Estimates, from a fitted model

Columns: ML-estimated Debye temperature [K]; ML-estimated formation enthalpy [eV per atom]; ML-estimated rigidity modulus [GPa]; ML-estimated bulk modulus B [GPa]
GeBRh = 399, -0.31, 75, 192
B$_6$BaCd$_2$O$_{12}$ (P2$_1$/c) = 423, -2.55, 37.0, 75
Cd$_2$Ir$_2$O$_7$ = 407, -1.05, 70, 200
La$_4$Nb$_6$O$_{24}$Sr$_3$ = 396, -3.33, 51, 105
Cr$_2$LaN$_2$ = 467, -0.95, 82, 142
Cu$_2$FeGe = 354, -0.01, 57, 141
Co0.4Ru0.6Si = 507, -0.55, 107, 220
Ca$_{0.8}$La$_{0.2}$FeAs$_2$ = 302, -0.74, 42.8, 73
Ho$_{0.3}$Er$_{0.7}$Zn$_3$ = 303, -0.41, 47.6, 80
Ir$_3$S$_2$Zn$_2$ = 248, -0.41, 49.8, 145
SrCe2 = 134, 0.01, 10.1, 16.8
DyB2Ru = 483, -0.67, 116, 193
Mo$_5$Si$_{1.45}$P$_{1.55}$ = 398, -0.45, 108, 245
FeGeTi$_2$ = 430, -0.53, 72, 147
CeMg6Si5Co2 = 463, -0.41, 58, 86
As$_2$EuRu$_2$ = 245, -0.75, 45.4, 58
CuIr$_2$Au$_{3.77}$S$_{0.23}$ = 196, 0.09, 46.7, 204
As$_2$HgLi$_4$ = 274, -0.60, 25.0, 38.8
Ag$_4$NiYb = 225, -0.14, 32.4, 97
Mo$_6$Ni$_6$Sn = 402, -0.11, 93, 245
GeSnSr = 235, -0.52, 24.9, 43.1
BInTa$_2$ = 330, -0.39, 95, 195
Cu2ZrSn2S = 278, -0.56, 46.1, 95
Ir$_{0.91}$S$_{0.04}$Se$_{1.96}$ = 246, -0.40, 47.6, 115
NbRh2B2 = 400, -0.60, 120, 277
Ti$_{0.98}$Sn$_{0.02}$O$_2$ (P4$_2$/mnm) = 763, -3.24, 112, 215
CoMnSi$_2$ = 648, -0.41, 116, 187
As$_7$Cr$_{12}$Er$_2$ = 366, -0.42, 61, 117
Ba$_5$Ge$_5$Mn$_4$ = 196, -0.48, 20.0, 31.4
N$_3$P$_5$ = 451, -0.05, 46.3, 51
BaNi$_2$ = 177, -0.06, 19.2, 60
Mn$_3$O$_2$P$_2$Sr$_2$ (I4/mmm) = 308, -1.68, 48.4, 70